Estimates, from a fitted model

Columns: ML-estimated dielectric constant; ML-estimated heat of formation [eV per atom]; ML-estimated total thermal conductivity [W m⁻¹ K⁻¹]; ML-estimated Debye temperature [K]; ML-estimated volume per atom [Å³]
As2 Sr1 = 18.3, -0.82, 1.23, 243, 25.9
H6 Mg6 O13 Ti2 = 12.6, -2.48, 3.77, 678, 8.67
Lu2 O5 Se1 (C2/m) = 10.7, -2.85, 2.44, 320, 13.94
Fe1 Lu1 O6 Sm2 = 23.4, -3.28, 3.05, 422, 12.71
Li4 Mo1 Na2 O6 = 9.0, -2.15, 2.26, 497, 11.15
Ba₂YbTaNd₀.₀₀₁₁Ce₀.₀₁₆₉O₆.₀₄ = 30.8, -3.53, 3.26, 384, 14.77
Br4 Cs2 Mo1 O2 = 6.4, -1.66, 0.52, 110, 31.0
Mo1 N2 Sr1 = 18.1, -0.89, 12.6, 495, 13.24
Dy1 Nb1 O6 Sr2 = 28.8, -3.41, 2.34, 444, 14.10
Mn₀.₅₆Mg₀.₄₄TiO₃ = 21.2, -3.03, 3.26, 603, 10.61
Ba₂TbSm₀.₀₀₀₄NbCe₀.₀₁₇₆O₆.₀₃₆ = 41.2, -3.41, 2.48, 422, 15.21
Si₀.₈Sn₀.₂Se₂ = 8.2, -0.52, 1.61, 175, 28.1
Ca₁.₆Sr₀.₄TbNbCe₀.₀₁₈O₆.₀₄ = 28.2, -3.42, 1.75, 479, 13.38
LiMg₀.₈Zn₀.₂PO₄ = 7.3, -2.81, 2.70, 660, 10.08
Ce1 O6 Se1 Ta1 = 18.5, -2.64, 2.01, 328, 14.41
KZnVO4 = 7.7, -2.28, 1.99, 312, 16.08